We used a machine-learned model to estimate what the named method would give for every value below; these are not calculations or measurements. Some random noise has been added.

System: Pt on a lattice site adjacent to Mo on a lattice site in α-Ge; functional: ML-estimated HSE06; Eb for neutral defects (isolated defects minus complex): about 0.4 eV.
Evaluating the binding energy E_b (neutral defects, positive = bound) for the Pd interstitial next to the Al interstitial in h-BN (P6₃/mmc) with ML-estimated HSE06 gives 3.1 eV.
Checked the ML-estimated r2SCAN best-site segregation energy (interface minus semiconductor interior) for one Ni atom in an interstitial position at the silicon(001) face beneath a layer of Pt3Sn (relaxed from COD 1523555) (remark: an idealized interface) and got -1.79 eV.
The ML-estimated r2SCAN+rVV10 data give the relaxed work of adhesion for tungsten(110) on palladium silicide (11-21) with H at an areal density of 10.4 nm^-2 where the two meet (remark: this method has passed no lab check, and failed one on pairs that react) as about 2.3 J/m2.
If ML-estimated HSE06 is used for Sc_i-Ni_Si in zincblende SiGe (F-43m, ordered mixed crystal), the resulting binding energy E_b (positive means attraction) for neutral defects is about 2.3 eV.
ML-estimated r2SCAN+rVV10 | an interface holding Al at 12.1 atoms per nm² between titanium aluminide (101) and Al-terminated Ti2AlN(0001) (remark: this method has passed no lab check, and failed one on pairs that react) | interfacial work of separation | about 2.3 J/m2
With exchange and correlation described by ML-estimated r2SCAN, the relaxed film-substrate work of separation for the cobalt(0001)/quartz-structured silica(0001) junction incorporating a sheet density of 4.9e14 H atoms per cm² (remark: not checked against measurements) is 0.1 J/m2.
Going by ML-estimated r2SCAN, the solute segregation energy (energy with the dopant at its preferred interface site less that with it in the semiconductor) for one Li atom in an interstitial position in the interfacial region of La3In/silicon(001) (remark: an idealized interface) should be -0.2 eV.
Next is a single Ru interstitial attached to a cluster of one Se substituted next to a vacancy in elemental silicon-I, where ML-estimated HSE06 puts the trap binding energy (last interstitial only, all species neutral, positive if trapped) at 3.5 eV.
